These calculated values have been blurred a little, so none is exact.

As for monolayer PbBi₂Te₄ stacked on monolayer HfS₃ (remark: this method failed a lab check: barrier for holes), the hole barrier from the lower sheet into the upper with approximate r²SCAN+rVV10 with HSE06 band edges comes out at about -0.6 eV.
Evaluating the transition level above valence band (+4/+3) for C on La's site in hexagonal La2O3 (P-3m1) (remark: C_La can rearrange into a lower defect; the host may rearrange around C_La(+3)) with approximate DFT-HSE06 gives 0.62 eV.
Approximate HSE06 + spin-orbit coupling | Al for Ge in plane 3 (site 4, with 1 Ti, 1 Ge and 3 Si as neighbours) at a contact of amorphous Ti0.33(Si,Ge)0.67 on Si0.5Ge0.5, sample 4 | segregation energy from the bulk | about -0.70 eV
The electron barrier from the first layer into the second obtained with approximate HSE06 + spin-orbit coupling for the interface of Al₀.₈₇₅In₀.₁₂₅N with AlN on a (101̄0) AlN substrate is about 0.8 eV.
